Task: estimate the ML-DFT-r2SCAN result for KBe₄P₃ in #4 (at T = 300 K).
Answer: isotopically pure lattice thermal conductivity 7.0 W/(m K)

Task: estimate the ML-DFT-r2SCAN result for Mg₂TiW₃O₁₃ in #155.
Answer: mean lattice thermal conductivity with one isotope of each element at 300 K by the Boltzmann equation in r2SCAN 2.87 W/(m K)

Q: What does ML-DFT-r2SCAN give for La₅O₄(TeO₃)₂I₃ in #12 (at T = 300 K)?
A: The isotopically pure lattice thermal conductivity is 1.35 W/(m K).

Task: estimate the ML-DFT-r2SCAN result for BaWO₄ in #13.
Answer: mean lattice thermal conductivity with one isotope of each element at 300 K by the Boltzmann equation in r2SCAN 2.60 W/(m K)

Q: What does ML-r2SCAN+rVV10 give for Ba₇Ca₃Mn₅Se₁₅ in #12 (at T = 300 K)?
A: The isotopically pure lattice thermal conductivity is 1.49 W/(m K).

Q: What does ML-DFT-r2SCAN give for Sc₂Sb₂As₂O₁₃ in #2?
A: The mean lattice thermal conductivity with one isotope of each element at 300 K by the Boltzmann equation in r2SCAN is 11.3 W/(m K).

Q: What does ML-DFT-r2SCAN give for Nd2O2(GeN2) in P-3m1 (at 300 K)?
A: The isotopically pure lattice thermal conductivity is 7.3 W/(m K).

Task: estimate the ML-r2SCAN+rVV10 result for KAuS in #1 (at T = 300 K).
Answer: isotopically pure lattice thermal conductivity 0.96 W/(m K)